Machine-learning estimates for known or invented materials (not calculations):

Q: What does ML-DFT-HSE06 give for Na8As2Te in Immm?
A: The predicted band gap E_g is 1.07 eV.

Q: What does ML-DFT-r2SCAN give for Mg2Zn5Sn2 in No. 38?
A: The intraband plasma frequency is 6.11 eV.

Task: estimate the ML-DFT-PBEsol result for Sr2Gd4V2MoO15 in Cm.
Answer: static relative permittivity 31.5

Task: estimate the ML-PBE0 result for ThZr2O6 in No. 12 (remark: without LO-TO splitting).
Answer: maximum zone-center phonon frequency (no LO-TO splitting) 721 cm-1

Task: estimate the ML-DFT-HSE06 result for Mg-site Zn in Ba2MgGe2O7 in No. 113 (remark: further charges may be stable).
Answer: (+1/0) defect level above the top of the valence band 0.89 eV

Q: What does ML-DFT-r2SCAN give for CaLaPd8B2 in R-3m?
A: The intraband plasma frequency is 3.49 eV.

Q: What does ML-r2SCAN+rVV10 give for Al24.3Ti13.1O62.6 glass (remark: a learned potential made the glass)?
A: The E is 148 GPa.

Task: estimate the ML-r2SCAN+rVV10 result for Cd2In3CoPtSe10 in No. 2.
Answer: m_h* 1.39 m_e

Task: estimate the ML-r2SCAN+rVV10 with HSE06 band edges result for a Zn (0001) coating on polar orthorhombic hafnia-type HfO2 (100).
Answer: n-SBH 1.45 eV

Task: estimate the ML-HSE06+SOC result for the interface of Ge0.9375Sn0.0625 with GaAs0.8125P0.1875, (001) orientation, at the in-plane lattice constant of GaAs (remark: this method failed a lab check).
Answer: ΔE_c (second layer relative to the first layer) 0.17 eV

Q: What does ML-DFT-r2SCAN give for Mg3FeCoNi2Pt in P-42m?
A: The intraband plasma frequency is 4.87 eV.

Q: What does ML-DFT-r2SCAN give for Zn2GaSn3 in P-3m1?
A: The predicted band gap E_g is 0.00 eV.

Q: What does ML-DFT-r2SCAN give for Na4La6Pt6S10O29 in No. 1?
A: The electronic contribution to the dielectric constant is 4.13.

Q: What does ML-r2SCAN+U and HSE06 give for ZnNiPt3O8 in No. 166?
A: The electronic contribution to the dielectric constant is 5.42.

Q: What does ML-r2SCAN with hybrid band edges give for the a-Sm0.9Ga0.1O1.5/GaN interface (remark: a learned potential made the glass; this method failed a lab check; 4f levels left out)?
A: The CBO (insulator relative to the semiconductor) is 1.21 eV.

Task: estimate the ML-DFT-r2SCAN result for the a-SiO2/Pd3W interface (remark: a learned potential made the glass).
Answer: ideal work of separation with unrelaxed surfaces 0.32 J/m2

Q: What does ML-r2SCAN with HSE06 band edges give for AlGaN2 (000-1) covered by TiNi3 (remark: this method failed a lab check)?
A: The n-SBH is 1.99 eV.

Q: What does ML-DFT-r2SCAN give for In2CuSi6Ni15 in I-4?
A: The bulk modulus is 189 GPa.

Task: estimate the ML-DFT-HSE06 result for K2O3 in Aea2.
Answer: predicted band gap E_g 3.40 eV

Q: What does ML-DFT-PBEsol give for the (11-2) surface of Y2AuGe in P21/m?
A: The work function Φ is 3.71 eV.

Q: What does ML-DFT-r2SCAN give for La3NdDyY3Pb4O16 in No. 11?
A: The conduction-band effective mass is 0.79 m_e.

Q: What does ML-DFT-r2SCAN give for the (112) La2Co6IrPt7Rh2 surface in No. 119?
A: The H adsorption energy (r2SCAN) is -0.82 eV.

Q: What does ML-DFT-r2SCAN give for amorphous Si58Zr42 oxynitride with 50% N (remark: a learned potential made the glass)?
A: The static k value is 14.4.

Task: estimate the ML-DFT-r2SCAN result for Hf2Ga3 on InAlAs2(001).
Answer: γ_int 0.59 J/m2